Estimates for ideal, clean interfaces

{"formula": "Fm-3m CaF2(111) on I4/mmm Cs2HgO2(101)", "xc": "estimated r2SCAN+rVV10", "ideal work of separation (W_sep) [J/m^2]": 0.18}
{"formula": "TiW(100) [bcc (100)]/MgF2(100) interface", "xc": "estimated r2SCAN+rVV10", "remark": "this method failed a lab check: work of separation", "ideal work of separation (W_sep) [J/m^2]": 0.93}
{"formula": "Au(111) on a MgTiO3(10−14) substrate", "xc": "estimated r2SCAN+rVV10", "remark": "this method failed a lab check: a work of adhesion's change between two substrates", "separation work [J/m^2]": 0.68}
{"formula": "Si2N2O(100)/BeO(0001)A interface", "xc": "estimated r2SCAN+rVV10", "ideal work of separation (W_sep) [J/m^2]": 4.53}
{"formula": "LaPt2(100)/AuZn(111) interface", "xc": "estimated r2SCAN+rVV10", "ideal work of separation (W_sep) [J/m^2]": 2.68}
{"formula": "MnSb(10-10)/YB6(111) interface", "xc": "estimated r2SCAN+rVV10", "ideal work of separation (W_sep) [J/m^2]": 0.89}
{"formula": "Pm-3m ThTe(110) on Fm-3m YB12(110)", "xc": "estimated r2SCAN+rVV10", "ideal work of separation (W_sep) [J/m^2]": 3.36}
{"formula": "LaNi2(100)/Pt3Ge2(101) interface", "xc": "estimated r2SCAN+rVV10", "ideal work of separation (W_sep) [J/m^2]": 3.06}